Cu substituting for In (Cu_In) in corundum-type In2S3 was studied in ML-DFT-HSE06 (remark: further charges may be stable), where its (+/0) thermodynamic transition level above the valence band edge equals 0.3 eV. Within ML-DFT-HSE06, O vacancy in BaCa3O4 (Cmmm) (remark: further charges may be stable) is found to have a (+/0) thermodynamic transition level above the valence band edge of 3.8 eV. Tb substituting for Sb (Tb_Sb) in trigonal BaTaSbO6 (P312, trigonal) was studied in ML-DD-RSH-CAM (remark: further charges may be stable; 4f levels left out), where its (+/0) thermodynamic transition level above the valence band edge equals 2.1 eV. A missing O atom (V_O) in cubic cesium strontium plutonium oxide Cs2SrPuO6 (Fm-3m, cubic) was studied in ML-r2SCAN with HSE06 band edges (remark: further charges may be stable), where its (+/0) thermodynamic transition level above the valence band edge equals 1.8 eV. Al on Be's site in Na14Be2O9 (P-3) was studied in ML-DD-RSH-CAM (remark: further charges may be stable), where its (+/0) thermodynamic transition level above the valence band edge equals 5.3 eV. Within ML-r2SCAN with HSE06 band edges, interstitial Te in Zn3Te2S (Cc) (remark: further charges may be stable) is found to have a (+/0) thermodynamic transition level above the valence band edge of 0.5 eV. Within ML-r2SCAN with HSE06 band edges, vanadium substituting for Zn in hexagonal BaZn(CO3)F2 (P63/m, hexagonal) (remark: further charges may be stable) is found to have a (+/0) thermodynamic transition level above the valence band edge of 4.3 eV. Within ML-DD-RSH-CAM, a Na-on-As antisite defect (Na_As) in rhombohedral sodium cadmium zinc arsenide NaCd2Zn2As3 (R-3m, rhombohedral) (remark: further charges may be stable) is found to have a (+/0) thermodynamic transition level above the valence band edge of 0.3 eV.